Properties predicted by machine learning for known or invented materials

Ti2MnO4 [#74] by ML-r2SCAN+U (remark: without LO-TO splitting) => highest-frequency Γ mode without LO–TO splitting 646 cm-1
CaPb5S6 [#12] by ML-r2SCAN+rVV10 (remark: without LO-TO splitting) => highest-frequency Γ mode without LO–TO splitting 243 cm-1
calcium-ferrite-type Co2CaO4 by ML-r²SCAN (remark: without LO-TO splitting) => highest-frequency Γ mode without LO–TO splitting 696 cm-1
Ru2SrO4 [#123] by ML-r²SCAN (remark: without LO-TO splitting) => highest-frequency Γ mode without LO–TO splitting 649 cm-1
Ta2La3Ac3H2N10 [#7] by ML-r²SCAN (remark: without LO-TO splitting) => highest-frequency Γ mode without LO–TO splitting 1983 cm-1
ordered Mg0.5Cd0.5S [#115] by ML-r²SCAN (remark: without LO-TO splitting) => highest-frequency Γ mode without LO–TO splitting 337 cm-1
ordered ReSe0.5S1.5 [#2] by ML-r2SCANh (remark: without LO-TO splitting) => highest-frequency Γ mode without LO–TO splitting 448 cm-1
Sr4UBiS8 [P63mc] by ML-r2SCAN+rVV10 (remark: without LO-TO splitting) => highest-frequency Γ mode without LO–TO splitting 343 cm-1
RbErSiS4 [P21/c] by ML-r2SCAN+rVV10 (remark: without LO-TO splitting) => highest-frequency Γ mode without LO–TO splitting 580 cm-1
CoNb4O8 [P63/mmc] by ML-r²SCAN (remark: without LO-TO splitting) => highest-frequency Γ mode without LO–TO splitting 714 cm-1
BaGe2O5 (barium digermanate) [#14] by ML-PBEsol+U (remark: without LO-TO splitting) => highest-frequency Γ mode without LO–TO splitting 872 cm-1
Ta2Li2TeO9 [#161] by ML-HSE06 (remark: without LO-TO splitting) => highest-frequency Γ mode without LO–TO splitting 964 cm-1